Estimated by a model fitted to DFT

With ML-estimated HSE06, we obtain for a complex of Fe replacing a Hf atom and Sc substituting for Hf in monoclinic HfO2 (space group P21/c) a complex binding energy, Fe_Hf(0) + Sc_Hf(-1) → Fe_Hf–Sc_Hf(-1) of 0.14 eV.
Calculations on a defect pair of substitutional vanadium and interstitial hydrogen in carbon (space group Fd$\bar{3}$m) with ML-HSE06 yield an E$_b$ ((vanadium$_\text{C}$-H$_\text{i}$)$^{-1}$ from vanadium$_\text{C}^{0}$ + H$_\text{i}^{-1}$, isolated defects minus complex) of 1.28 eV.
With ML-estimated r2SCAN, we obtain for interstitial iron diffusion in HfSiO4 (space group I41/amd) (zircon-type, charge +2) a diffusion barrier of 0.55 eV.
With surrogate HSE06, we obtain for Fe on Sn's site next to Ta on Sn's site in rutile SnO2 (remark: shallow levels aren't counted) a transition level above valence band (+2/+1) of 0.58 eV.
With ML-HSE06, we obtain for the In_Mg substitutional defect directly beside the Ni interstitial in rock-salt MgO a neutral-state association energy of 0.4 eV.
With ML-HSE06, we obtain for the Mg_In-P_O pair in cubic In2O3 a complex binding energy, Mg_In(-1) + P_O(+5) → Mg_In–P_O(+4) of 2.93 eV.
Calculations on C on Al's site next to Mn on Al's site in rhombohedral LaAlO3 with ML-HSE06 yield a binding energy at E_F = the conduction band's bottom of 0.16 eV.
Calculations on the +2 state of Se(O) diffusing via V(O) in ZrO2 (space group P21/c) (monoclinic) with ML-r2SCAN yield a migration barrier of 2.49 eV.
With ML-predicted r2SCAN, we obtain for Na_Co bound to a nearest-neighbour Co vacancy in fluorite-type CoSi2 a migration barrier of 2.95 eV.
With surrogate r2SCAN, we obtain for mobile interstitial Pd in the +1 charge state in β-Si3N4 a long-range migration barrier of 0.24 eV.
With ML-predicted HSE06, we obtain for the Nb_Ga substitutional defect immediately neighbouring one Br atom in place of a host P atom in zinc-blende GaP (remark: shallow levels aren't counted) a transition level above valence band (0/-1) of 2.1 eV.
With ML-estimated r2SCAN, we obtain for Ta in interstitial configuration [+3] in SiGe, ordered as zinc blende (the real alloy is random) a migration energy of 1.79 eV.